Calculated results with some random noise added

compound, space group, case, method, remark, result
monoclinic ZrO2, P21/c, F on O's site next to Ti on Zr's site, approximate HSE06, -, binding energy of the 0 complex 0.49 eV
Ge, Fd-3m, "Fe atom at an interstitial site carrying total charge 0, diamond-cubic, unpaired electrons: 2", approximate r2SCAN, "The search reached its limit of time before it had tried every likely hop, so a lower path is likelier than usual; By the program's test, r2SCAN's top is a crossing of two electronic states, and not a smooth saddle", rate-limiting migration barrier (in all three dimensions) 0.15 eV
baddeleyite-type HfO2, -, Sr-on-Hf substitution next to Nb at a site normally held by Hf, approximate HSE06, the host may rearrange around Nb_Hf–Sr_Hf(+2); a lower state of Nb_Hf–Sr_Hf(+2) may be missing; the host may rearrange around Sr_Hf(+1), energy released by the reaction Nb_Hf(+1) + Sr_Hf(+1) → Nb_Hf–Sr_Hf(+2) -0.24 eV
α-quartz SiO2, -, Sn on Si's site next to interstitial Cu, approximate HSE06, -, binding energy (positive if they attract) (between neutral defects) 1.69 eV
β-Ga2O3, -, nearest-neighbour pair of one Li atom in place of a host Ga atom and Sn at a site normally held by Ga, approximate HSE06, -, binding energy for Li_Ga(0) + Sn_Ga(+1) → Li_Ga–Sn_Ga(+1) 0.6 eV
4H-SiC, -, nearest-neighbor pair of substitutional B on the Si sublattice and B replacing a C atom, approximate HSE06, -, thermodynamic charge transition level (-1/-2) from the valence band 2.17 eV
wurtzite GaN, P63mc, B substituting for Ga with Mg on the Ga sublattice as its nearest neighbour, approximate HSE06, -, binding energy of the complex formed via B_Ga(0) + Mg_Ga(0) → B_Ga–Mg_Ga(0) 0.67 eV
C, Fd-3m, "Mn interstitial, q = 0, diamond-cubic, unpaired electrons: 1", approximate r2SCAN, "If the spin changes on the way, to 3 unpaired electrons, the barrier in r2SCAN could be as low as 1.38 eV; If the spin changes on the way, to 3 unpaired electrons, the barrier in HSE06 could be as low as 0.82 eV", migration barrier (in all three dimensions) 1.91 eV
CaF2, Fm-3m, "Ga_i in the +1 charge state, fluorite-type", approximate r2SCAN, -, migration barrier (in all three dimensions) 1.8 eV
InGaAs2, P-4m2, "N migration by the interstitial mechanism, ordered zinc-blende, charge 0, unpaired electrons: 1", approximate HSE06, "In r2SCAN, at the highest saddle, a mostly filled level lies 0.45 eV above the host's conduction edge, so with that method's gap the defect may not hold this charge there", migration barrier (within the (0 0 1) plane) 0.25 eV
h-BN, -, one Mg atom in place of a host B atom and the V_N defect side by side, approximate HSE06, -, binding energy associated with Mg_B(-1) + v_N(+1) → Mg_B–v_N(0) 5.22 eV
θ-Al2O3, -, complex of substitutional Si on the Al sublattice and a Si atom occupying an Al site, approximate HSE06, -, energy gain upon Si_Al(+1) + Si_Al(+1) → Si_Al–Si_Al(+2) -0.13 eV
bixbyite Y2O3, -, 1NN complex of one Hf atom in place of a host Y atom with Hf on the Y sublattice, approximate HSE06, -, transition level above valence band (+2/+1) 4.55 eV
2H-MoS2, P63/mmc, titanium substituting for molybdenum beside oxygen substituting for sulfur, approximate HSE06, -, energy of the -1/-2 transition above the valence band top 0.99 eV
zinc-blende GaAs, F-43m, complex of a vacant As site and Te at a site normally held by As at nearest-neighbour separation, approximate HSE06, the host may rearrange around Te_As–v_As(0); Te_As–v_As can rearrange into a lower defect; v_As can rearrange into a lower defect, complex binding energy for total charge 0 0.38 eV
wurtzite AlN, -, Ca on Al's site next to Y on Al's site, approximate HSE06, -, binding energy with pair and constituents neutral -0.08 eV